## PbClF(001) [P4/nmm]/PbCl₂(100) [Pnma] heterointerface
ML-r2SCAN+rVV10 with HSE06 band edges results
valence offset (film less substrate): -0.08 eV

## Fddd TiGe2(001) on P63mc BeO(11-20)
ML-r2SCAN+rVV10 results
remark: this method failed a lab check
work of separation: 0.66 J/m²

## interface of KNbO₃ with La₀.₅Y₀.₅ScO₃ grown on LaAl₀.₅Sc₀.₅O₃(001)
an ML model of a dielectric-dependent hybrid + spin-orbit coupling results
remark: this method failed a lab check
hole barrier from the first layer into the second: 0.05 eV

## Ba₂YbO₃F [P4/nmm, #129]
ML-r2SCAN results
shear modulus: 42.3 GPa

## Li5AlO4 [Pbca], Mg on Al's site
ML-HSE06 results
remark: further charges may be stable
transition level above valence band (0/-1): 1.38 eV

## a-Tb₀.₇Hf₀.₃ON₀.₄₃ deposited on GaN
ML-r2SCAN with hybrid band edges results
remark: a learned potential made the glass; this method failed a lab check; 4f levels left out
electron barrier: 1.07 eV

## maricite-type MgAgVO₄, at a temperature of 300 K
ML-r2SCAN results
isotopically pure lattice thermal conductivity: 1.87 W/(m K)

## NbPdAs [P6̄2m, #189]
ML-r2SCAN results
plasma frequency: 2.21 eV